# Estimates from a network trained on simulations for real and hypothetical materials (not calculations)

TiFe5Si4 (space group R-3m) by ML-PBEsol → bulk modulus B 260 GPa
Zr₁₅Fe₅N₁₃ (space group P4̄3m, cubic) by ML-r2SCAN → bulk modulus B 218 GPa
ScMo2O3 (space group P-3m1) by ML-r2SCAN → bulk modulus B 204 GPa
Ti14Al2Pt2C11 (space group R-3m) by ML-r2SCAN → bulk modulus B 205 GPa
Ni₂Si₃ (space group P6₃/mmc, hexagonal) by ML-r2SCAN → bulk modulus B 172 GPa
Ag3Al (space group Cmcm) by ML-r2SCAN → bulk modulus B 108 GPa
Mg2RhAg (space group Fm-3m) by ML-r2SCAN → bulk modulus B 98 GPa
Ti₄Zn₄Fe₃Ag (space group P4mm, tetragonal) by ML-r2SCAN → bulk modulus B 114 GPa
Y₄Hf₃Ga₃Ni₂Pt₈ (space group Imma, orthorhombic) by ML-r2SCAN → bulk modulus B 151 GPa
Ba₁₃Ca₂Sn₂Sb₃N₄ (space group Pmma, orthorhombic) by ML-r²SCAN+rVV10 → bulk modulus B 35.0 GPa
La₃Ta₃Mn₄CoAs (space group F4̄3m, cubic) by ML-r2SCAN → bulk modulus B 85 GPa
Hf2Zn4GaAu2 (space group R3m) by ML-r2SCAN → bulk modulus B 128 GPa
WRu4Ir8Au8 (space group P4/m) by ML-r2SCAN → bulk modulus B 243 GPa
MgZn₄In₈Ag₉Pd₂ (space group R3̄m, rhombohedral) by ML-r2SCAN → bulk modulus B 83 GPa
CoRu2O6 (space group P-3m1) by ML-r2SCAN → bulk modulus B 136 GPa
ZrRh₅Zn₂ (space group I4/mmm, tetragonal) by ML-r2SCAN → bulk modulus B 212 GPa